Estimated by a model fitted to DFT

Calculations on the cubic HfW₂(111)/cubic BeSe(110) interface with estimated r2SCAN+rVV10 (remark: this method failed a lab check: work of separation) yield a work of separation of 2.1 J/m².
With estimated r2SCAN+rVV10, we obtain for Pm-3m LaZn(110) on R-3 La4Ti3O12(10-14) (remark: this method failed a lab check: work of separation) a work of separation of 1.81 J/m².
With estimated r2SCAN+rVV10, we obtain for the tetragonal Sn(100)/hexagonal Ta₃AlC₂(0001) interface a work of separation of 3.14 J/m².
Calculations on the tetragonal WSi₂(001)/cubic LaSn₃(111) interface with estimated r2SCAN+rVV10 yield a work of separation of 1.93 J/m².
With estimated r2SCAN+rVV10, we obtain for Pm-3m Sc3InN(100) on Pm-3m RbCaF3(100) (remark: this method failed a lab check: work of separation) a work of separation of 1.3 J/m².
With estimated r2SCAN+rVV10, we obtain for Pm-3m TbHg(100) on P-43m Cu3VS4(100) (remark: this method failed a lab check: work of separation) a work of separation of 2.54 J/m².
Calculations on Fm-3m Co2FeAl(110) on F-43m CdTe(110) with estimated r2SCAN+rVV10 (remark: this method failed a lab check: work of separation) yield a work of separation of 1.34 J/m².
With estimated r2SCAN+rVV10, we obtain for the monoclinic ZrTe₃(101̄)/hexagonal Zr₅Ge₃(101̄0) interface a work of separation of 2.48 J/m².